Machine-learning estimates, not calculations

We ran ML-estimated r2SCAN+rVV10 on P-3m1 HfSe2(0001) on Fm-3m CaF2(111) and found that its work of separation is 0.31 J/m².